Machine-learning estimates for possibly hypothetical materials (not first-principles results):

When OsAsP (space group Pmn2₁) is calculated with ML-r²SCAN, the conduction-band effective mass is 0.8 m0.

When GeH₄ (space group C2/c) is calculated with ML-r2SCAN+rVV10, the conduction-band effective mass is 0.7 m0.